crystal  functional  remark  work of separation [J/m²]
Si(111) with a CsPbCl$_{3}$(100) overlayer, fit 2  ML-r2SCAN+rVV10  this method failed a lab check  1.13
NiCl$_{2}$(0001) with a Sr$_{2}$NBr(0001) overlayer  ML-r2SCAN+rVV10  this method failed a lab check  0.14
NaBr(110) with an AcH$_{2}$(111) overlayer  ML-r2SCAN+rVV10  this method failed a lab check  0.48
InGaSb$_{2}$(100) [zincblende (110)] with a Cu$_{2}$HgGeS$_{4}$(110) overlayer  ML-r2SCAN+rVV10  this method failed a lab check  0.71
TaON(11-1) with a ZrRh$_{3}$(111) overlayer  ML-r2SCAN+rVV10  this method failed a lab check  2.67
cubic Sc$_{2}$S$_{3}$(110) with a Ti$_{5}$Si$_{3}$(10-10) overlayer  ML-r2SCAN+rVV10  this method failed a lab check  2.09
P213 CoSi(111) on P6/mmm YSi2(10-11)  ML-r2SCAN+rVV10  this method failed a lab check  3.11
P-6m2 WC(10-10) on Pbcn MgTe2O5(010)  ML-r2SCAN+rVV10  this method failed a lab check  0.77
Zn$_{2}$SnO$_{4}$(010) [spinel (110)] with a cubic CdS(110) overlayer  ML-r2SCAN+rVV10  this method failed a lab check  1.37
Cmcm NiB(010) on F-43m ZnTe(100)  ML-r2SCAN+rVV10  this method failed a lab check  1.08
Pnma Na2S5(110) on Fm-3m BaTe(100)  ML-r2SCAN+rVV10  this method failed a lab check  0.31
Ba$_{2}$CaWO$_{6}$(112) with a Li$_{2}$S(111) overlayer  ML-r2SCAN+rVV10  this method failed a lab check  0.77